{"compound": "Rh₆BTe₅", "space_group": "C2/m", "method": "ML-DFT (r2SCAN)", "C44 [GPa]": 53.1}
{"compound": "barium zinc pyrovanadate", "space_group": "P2₁/c", "system": "temp. 300 K", "method": "ML-DFT (r2SCAN)", "thermal diffusivity due to phonons [mm²/s]": 0.43}
{"compound": "InAl(PO₄)₂", "space_group": "C2", "system": "temp. 300 K", "method": "ML-DFT (r2SCAN)", "percentage share of four-phonon interactions in the scattering of heat-conducting phonons": 44.0}
{"compound": "Y-Mg-Zr-Al compound YMg₃ZrAl", "space_group": "P4/mmm", "method": "ML-DFT (r2SCAN)", "ρ_0λ product [×10⁻¹⁶ Ω m²]": 22.5}